compound  space group  system  method  remark  result
MgB7  #74  Cr_B  an ML model of the study of a defect (r2SCAN, against HSE06's band edges)  further charges may be stable  defect's formation energy in mid-gap, under the growth that favours it 4.00 eV
Y2O3  #56  C_Y, Δμ at the growth limit of lowest defect ΔHf  ML-r2SCAN with HSE06 band edges  further charges may be stable  formation energy with Fermi level in mid gap 3.15 eV
ZnSiAsP  #9  C_P, Δμ at the growth limit of lowest defect ΔHf  ML-r2SCAN with HSE06 band edges  further charges may be stable  formation energy with Fermi level in mid gap 1.52 eV
CuGe2P3  #9  F_i  an ML model of the study of a defect (r2SCAN, against HSE06's band edges)  further charges may be stable  defect's formation energy in mid-gap, under the growth that favours it 1.79 eV
La3BeAlS7  #173  Li_Be, Δμ at the growth limit of lowest defect ΔHf  ML-r2SCAN with HSE06 band edges  further charges may be stable  formation energy with Fermi level in mid gap 0.20 eV
Ga4SbAs3  P-43m  interstitial As, in the growth that favours it most  ML-r2SCAN+rVV10 with HSE06 band edges  further charges may be stable  formation energy with Fermi level in mid gap 3.51 eV
Mg2CdAs2  #186  Mg_Cd, Δμ at the growth limit of lowest defect ΔHf  ML-r2SCAN+rVV10 with HSE06 band edges  further charges may be stable  formation energy with Fermi level in mid gap 0.10 eV
Mg2Cd3Se5  I-4m2  S on Se's site  an ML model of the study of a defect (r2SCAN+rVV10, against HSE06's band edges, with one trapped carrier's self-interaction removed)  further charges may be stable  defect's formation energy in mid-gap, under the growth that favours it 0.09 eV
Pb6TeO12  #146  H_i, Δμ at the growth limit of lowest defect ΔHf  ML-r2SCAN with HSE06 band edges  further charges may be stable  formation energy with Fermi level in mid gap 0.19 eV
Ga2Se3  Cc  As on Se's site, in the growth that favours it most  ML-r2SCAN with HSE06 band edges  further charges may be stable  formation energy with Fermi level in mid gap 0.57 eV
Ba3SrCa2Zn3P6  #146  V_P, Δμ at the growth limit of lowest defect ΔHf  ML-r2SCAN with HSE06 band edges  further charges may be stable  formation energy with Fermi level in mid gap 1.00 eV
InPO4  #63  Sn_In, Δμ at the growth limit of lowest defect ΔHf  ML-r2SCAN with HSE06 band edges  further charges may be stable  formation energy with Fermi level in mid gap -0.40 eV